formula  method  remark  work of adhesion Wad for rigid separation [J/m^2]
largely disordered RuZr–a-Al2O3 interface  ML-r2SCAN meta-GGA  a learned potential made the glass  3.84